Surrogate-model predictions

Crystal, Symmetry, System, Method, Remark, Result
InGaZnO4, P2/m, "nearest-neighbour pair of a single Mg atom replacing Zn and substitutional Be on the Ga site, an ordered alloy", surrogate HSE06, shallow levels aren't counted, "0/-1 level, VBM-referenced 0.76 eV"
monoclinic HfO2, P21/c, interstitial Cu next to interstitial H, ML-estimated HSE06, shallow levels aren't counted, transition level for +2/0 relative to the VBM 3.64 eV
zinc-blende ZnTe, -, Ga on the Zn sublattice as a nearest neighbour of the F_Te substitutional defect, ML-predicted HSE06, shallow levels aren't counted, +2/0 ionization level above the VBM 1.06 eV
wurtzite GaN, -, substitutional La on the Ga site directly beside an empty Ga lattice site, ML-HSE06, shallow levels aren't counted, -2/-3 charge-state transition energy above the VBM 2.31 eV
4H-SiC, -, complex of an As_Si substitution and a manganese interstitial, ML-predicted HSE06, shallow levels aren't counted, transition level for +1/0 relative to the VBM 2.68 eV
β-Ga2O3, -, complex of substitutional Re on the Ga site and the Zn-on-Ga substitution at nearest-neighbour separation, ML-HSE06, shallow levels aren't counted, +2/+1 thermodynamic level (from VBM) 1.87 eV
h-BN, P63/mmc, tin in place of one boron atom beside fluorine substituting for nitrogen, ML-HSE06, shallow levels aren't counted, ε(0/-1) above the valence band maximum 3.99 eV
α-quartz SiO2, -, Al_Si-Fe_Si pair, ML-estimated HSE06, shallow levels aren't counted, thermodynamic +1/0 level above the valence band 0.51 eV
HfZrO4, Pc, "one B atom in place of a host Hf atom as a nearest neighbour of Ti substituting for Hf, an ordered alloy", ML-estimated HSE06, shallow levels aren't counted, energy of the +3/+2 transition above the valence band top 0.33 eV
m-ZrO2, -, Sc at a site normally held by Zr with P at a site normally held by Zr as its nearest neighbour, estimated HSE06, shallow levels aren't counted, 0/-2 level relative to the VBM 4.28 eV
c-Si, -, complex of Sc substituting for Si and a C atom at an interstitial site, surrogate HSE06, shallow levels aren't counted, 0/-1 thermodynamic level (from VBM) 0.78 eV
2H-MoS2, -, F_S-Lu_Mo pair, ML-HSE06, shallow levels aren't counted, location of ε(0/-1) above the valence band edge 0.98 eV
hexagonal La2O3, -, Re on La's site next to interstitial Cu, ML-estimated HSE06, shallow levels aren't counted, 0/-1 charge-state transition energy above the VBM 4.27 eV
θ-Al2O3, C2/m, substitutional Si on the O sublattice beside Fe substituting for Al, ML-HSE06, shallow levels aren't counted, transition level for +3/+2 relative to the VBM 2.32 eV
zinc-blende GaSb, -, first-neighbour pair formed by a single Cu interstitial and substitutional Se on the Sb site, estimated HSE06, shallow levels aren't counted, +2/0 thermodynamic level (from VBM) 0.56 eV
zinc-blende ZnS, -, missing Zn atom beside Nb replacing a Zn atom, ML-estimated HSE06, shallow levels aren't counted, +1/-1 charge-state transition energy above the VBM 0.58 eV
wurtzite AlN, P63mc, interstitial H atom as a nearest neighbour of Se at a site normally held by N, ML-HSE06, shallow levels aren't counted, +2/0 charge-state transition energy above the VBM 2.61 eV
zinc-blende GaAs, -, Fe at a Ga site beside As on the Ga site, ML-HSE06, shallow levels aren't counted, thermodynamic charge transition level (+1/0) from the valence band 0.68 eV
anatase TiO2, I41/amd, I_O-Zr_Ti pair, estimated HSE06, shallow levels aren't counted, location of ε(+3/+1) above the valence band edge 1.25 eV
zircon-type HfSiO4, -, V_Hf defect and the Br-on-O substitution side by side, ML-predicted HSE06, shallow levels aren't counted, ε(-3/-5) − E_V 7.06 eV
c-In2O3, -, phosphorus at an oxygen site paired with a vacant oxygen site, ML-HSE06, shallow levels aren't counted, ε(+5/+3) above the valence band maximum 1.08 eV
rock-salt MgO, -, Na_Mg-Se_O pair, ML-predicted HSE06, shallow levels aren't counted, energy of the +2/+1 transition above the valence band top 0.77 eV
quartz-type GeO2, -, Cl on O's site next to a vacancy of Ge, ML-predicted HSE06, shallow levels aren't counted, -1/-3 thermodynamic level (from VBM) 4.51 eV
2H-WSe2, P63/mmc, interstitial Cl next to interstitial Ni, surrogate HSE06, shallow levels aren't counted, transition level above valence band (0/-1) 1.35 eV